Surrogate-model predictions for materials that may not exist (not first-principles results):

ML-r²SCAN gives monoclinic Au2Pt2Zr (C2/m) a modulus of rigidity (G) of 60 GPa.